1. Cu3Mg(OH)6Br2 (space group R-3m, #166): ML-DFT (r2SCAN) predicted Eg^dir 1.31 eV
2. CdSi4O9 (space group Ccc2, #37): ML-PBE0 predicted Eg^dir 6.76 eV
3. Sr6Sc2Al4O15 (space group C2, #5): ML-hybrid DFT (HSE06) predicted Eg^dir 5.73 eV
4. Ca8As2Te5 (space group P321, #150): ML-hybrid DFT (HSE06) predicted Eg^dir 2.13 eV
5. Tl2Ta3O6(SeO3)F3 (space group P213): ML-hybrid DFT (HSE06) predicted Eg^dir 5.00 eV
6. C8H14O12Ca2 (space group P2_1/c, #14): ML-hybrid DFT (HSE06) predicted Eg^dir 6.49 eV
7. TlRhO2 (space group R-3m, #166): ML-r2SCANh predicted Eg^dir 1.98 eV
8. Sr8P2S5 (space group P2_1/c, #14): ML-hybrid DFT (HSE06) predicted Eg^dir 1.82 eV
9. AgNbF6 (space group P-1, #2): ML-r2SCAN+rVV10 predicted Eg^dir 2.92 eV
10. GaGe2Si4As (space group I-42m): ML-HSEsol predicted Eg^dir 1.12 eV
11. CdZnSb4 (space group P2_12_12_1, #19): ML-hybrid DFT (HSE06) predicted Eg^dir 1.14 eV
12. Mg2TeO5 (space group C2/c, #15): ML-r2SCAN+U predicted Eg^dir 3.36 eV
13. MgCdAl4O8 (space group F-43m, #216): ML-hybrid DFT (HSE06) predicted Eg^dir 5.39 eV
14. Bi2SeInO6 (space group P2_1, #4): ML-r2SCAN+rVV10 predicted Eg^dir 1.74 eV
15. CsAg2TeBr (space group P-1, #2): ML-r2SCAN+rVV10 predicted Eg^dir 1.52 eV
16. RbKP2O6 (space group P-62m, #189): ML-DFT (r2SCAN) predicted Eg^dir 5.55 eV
17. MgGa2SnAs4 (space group I-42m): ML-DFT (r2SCAN) predicted Eg^dir 0.81 eV
18. K2Zn3(SeO3)4 (space group P-1): ML-r2SCAN+U predicted Eg^dir 4.58 eV
19. Cr3Fe4NiPdO18 (space group P-1): ML-hybrid DFT (HSE06) predicted Eg^dir 2.51 eV
20. RuVF6 (space group I4/mmm, #139): ML-DFT (r2SCAN) predicted Eg^dir 0.44 eV
21. Rb2Cr3Br2F6 (space group P2_1/c, #14): ML-r2SCAN+U predicted Eg^dir 2.39 eV
22. MnBiO4I (space group C2/m, #12): ML-r2SCAN+U predicted Eg^dir 1.00 eV
23. KLu2NbO6 (space group C2/m, #12): ML-hybrid DFT (HSE06) predicted Eg^dir 5.31 eV
24. Mg2Sn2(TeO4)(SO4)5 (space group P1, #1): ML-r2SCANh predicted Eg^dir 4.22 eV
25. Cu2TaO4Cl (space group P-1, #2): ML-r2SCAN+U+rVV10 predicted Eg^dir 1.76 eV
26. Mn5Cr4O12 (space group P-1, #2): ML-r2SCAN+U+rVV10 predicted Eg^dir 1.29 eV
27. Al6FeOF14 (space group P-1, #2): ML-hybrid DFT (HSE06) predicted Eg^dir 3.78 eV
28. Cu2PtZrO6 (space group P21/c): ML-DFT (r2SCAN) predicted Eg^dir 0.82 eV
29. TlPaI6 (space group C2/m, #12): ML-r2SCAN+rVV10 predicted Eg^dir 1.49 eV
30. K8(SH)4(SeH)3F (space group Pm, #6): ML-hybrid DFT (HSE06) predicted Eg^dir 3.83 eV
31. KGe2N3 (space group Cmc2_1, #36): ML-HSE06+D3 predicted Eg^dir 3.74 eV
32. Cs2NaGa3Cl12 (space group R-3m): ML-hybrid DFT (HSE06) predicted Eg^dir 5.33 eV